Surrogate-model predictions

ML-HSE06 predicts that the Sb_In-H_i complex in zinc-blende InP has a binding energy with pair and constituents neutral of 0.86 eV.